Estimates, from a fitted model

Columns: ML-estimated highest phonon frequency [cm⁻¹]; ML-estimated room-temperature thermal conductivity [W/(m K)]; ML-estimated formation enthalpy [eV per atom]; ML-estimated melting point [K]; ML-estimated mean atomic volume [Å³]
rhombohedral CrGeS3 (R-3): 440, 3.59, -0.69, 1200, 19.49
CrInSe3: 280, 1.77, -0.68, 1200, 23.2
tetragonal GdSc2BrO4 (P4/mmm): 670, 3.15, -3.59, 2200, 15.54
Ba2Ca0.95Zn0.05OsO6: 760, 2.54, -2.54, 2000, 14.53
calcium titanium sulfide (CaTiS3): 390, 1.00, -1.80, 1400, 20.1
K2NaIn0.99Ce0.01F6: 530, 2.34, -3.01, 1300, 15.66
MoIn2Eu3O9: 700, 2.74, -2.66, 1800, 13.29
F2PtSi3: 560, 6.0, -1.32, 1000, 15.83
BaLi2.43Cd10.57: 230, 30.3, -0.22, 810, 22.7
HgAsS3: 420, 0.88, -0.18, 720, 23.4
Ge3PO5F: 1000, 3.41, -1.86, 870, 15.53
YbBiP2O8: 1100, 2.72, -2.70, 1600, 12.87
Ni2RbF5: 540, 2.89, -2.47, 1400, 13.63
K0.97Li0.03I: 130, 1.73, -1.69, 900, 43.4
ZnCaBaF6: 510, 1.52, -3.68, 1200, 14.35
Mg2YH7: 1600, 4.04, -0.40, 1000, 9.48
Mn0.79Fe0.21CO3: 1500, 3.53, -1.76, 1200, 10.45
Ti6Cl4O2: 520, 3.12, -1.86, 1400, 16.25
Ba2N2: 1000, 1.80, -0.64, 1100, 25.2
YCaO3: 640, 4.46, -3.36, 2100, 14.25
Ce3Fe0.1Al0.064Ga1.536S7: 390, 1.38, -1.93, 1700, 23.2
Co4MgP2O10: 1100, 3.02, -2.13, 1600, 11.23
antimony(V) fluoride (SbF5): 750, 2.57, -2.26, 370, 15.06
CrC4SbO5: 1800, 4.15, -0.92, 780, 17.73